Learned estimates of DFT results.

ML-DFT (r2SCAN) run on IrO2 on Si(111), with segregated Er finished: interfacial energy = -4.95 J/m^2
ML-DFT (r2SCAN) run on interface between BaGe₆ and AlGaN₂(0001̄) finished: interfacial energy = 1.23 J/m^2